# A fitted model's guesses for known or invented materials (not simulated directly)

We ran ML-r2SCAN+U and HSE06 on CsCu2AsO4 [#122] and found that its ionic part of the relative permittivity is 4.51. We ran ML-r2SCAN+rVV10 shifted to the HSE06 gap on C12H15CuN3O5 [#2] and found that its V-number is 35.3. When C7H4CoNO5 [#14] is calculated with ML-r2SCAN+SOC, the SOC-corrected r2SCAN band gap is 1.35 eV. We ran ML-r2SCAN+rVV10 with HSE06 band edges on Fm-3m LaS(100) on P42/mnm SnO2(100), fit 3 (remark: this method failed a lab check) and found that its ΦBp is 3.40 eV. We ran ML-r2SCAN+rVV10 on As10Te3 [#166] and found that its vibrational contribution to the free energy at 1000 K is -462 meV/atom. We ran ML-r2SCAN on Zn6RhIr [#25] and found that its unscreened Drude ħω_p is 5.20 eV. When Sc2Fe3Zn [P63/mmc] is calculated with ML-r2SCAN, the reflectivity at 633 nm is 57.2 %. When HgAl2Te4 [I-4] is calculated with ML-r2SCAN+rVV10 and r2SCAN, the hole polaron stabilization energy is 16.2 meV.